Machine-learning estimates, not calculations

cubic TaC(100) deposited on orthorhombic Ca$_3$GeO(110) was studied in ML-predicted r2SCAN+rVV10 (remark: this method failed a lab check: work of separation), where its work of separation per unit area equals 1.4 J/m².
fluorite-type NiSi$_2$(110) deposited on tetragonal TiGa$_3$(112) was studied in ML-predicted r2SCAN+rVV10, where its work of separation per unit area equals 2.2 J/m².
Within ML-predicted r2SCAN+rVV10, orthorhombic Pd$_2$B(010) deposited on rhombohedral InF$_3$(01$\bar{1}$2) (remark: this method failed a lab check: work of separation) is found to have a work of separation per unit area of 1 J/m².
Within ML-predicted r2SCAN+rVV10, F-43m NiMnSb(100) on R-3m MoB2(10-11) is found to have a work of separation per unit area of 3.7 J/m².
antifluorite Rh$_2$P(100) deposited on hexagonal Ru(0001) was studied in ML-predicted r2SCAN+rVV10, where its work of separation per unit area equals 4.9 J/m².
P63/mmc Ti3Al(0001) on F-43m GaAs(110) was studied in ML-predicted r2SCAN+rVV10 (remark: this method failed a lab check: work of separation), where its work of separation per unit area equals 2.4 J/m².
NiSi$_2$(111) covered by Ca(111) was studied in ML-predicted r2SCAN+rVV10 (remark: this method has passed no lab check, and failed one on pairs that react), where its interface separation energy equals 2.7 J/m².
Within ML-predicted r2SCAN+rVV10, LiNbO$_3$(11$\bar{2}$0) covered by Zn(0001) (remark: this method failed a lab check: a work of adhesion's change between two substrates) is found to have an interface separation energy of 0.5 J/m².
Pnma FeB(110) on Im-3m Nb(110) was studied in ML-predicted r2SCAN+rVV10, where its work of separation per unit area equals 4.1 J/m².
hexagonal TiB$_2$(10$\bar{1}$2) deposited on SiO$_2$(001) (I$\bar{4}$2d) was studied in ML-predicted r2SCAN+rVV10 (remark: this method failed a lab check: work of separation), where its work of separation per unit area equals 2.5 J/m².
Within ML-predicted r2SCAN+rVV10, fcc Au(110) deposited on cubic ScSe(100) is found to have a work of separation per unit area of 1.8 J/m².
R-3m PtCoO2(0001) on Im-3m Nb(110) was studied in ML-predicted r2SCAN+rVV10, where its work of separation per unit area equals 6.8 J/m².